| Compound | Space group | Theory | Estimated band gap [eV] |
|---|---|---|---|
| LaHfPaB6 (lanthanum hafnium protactinium boride) | No. 183 | ML-DFT-r2SCAN | 0.00 |
| K2CdSnBr6 (potassium cadmium tin bromide) | No. 146 | ML-r2SCAN+rVV10 | 2.13 |
| Ni2RuInB (nickel ruthenium indium boride) | No. 123 | ML-DFT-r2SCAN | 0.00 |
| Eu3RhC4 (europium rhodium carbide) | No. 12 | ML-r2SCAN+rVV10 | 0.00 |
| K2TiTeO6 | R3 | ML-DFT-r2SCAN | 3.02 |
| AlB4O6N | F-43m | ML-DFT-r2SCAN | 6.65 |
| rhodium monophosphide (RhP) | No. 63 | ML-DFT-r2SCAN | 0.00 |
| Li3Y4MgSn4Bi4 | P-42m | ML-r2SCAN+rVV10 | 0.00 |
| CsRbGaAlSe4 | No. 5 | ML-r2SCAN+rVV10 | 3.00 |
| La3Al13Pd7 | Pnma | ML-DFT-r2SCAN | 0.00 |
| Ba6SeS4 | No. 63 | ML-r2SCAN+rVV10 | 0.00 |
| MnNbVO6 (manganese niobium vanadium oxide) | No. 8 | ML-r2SCAN+U | 1.47 |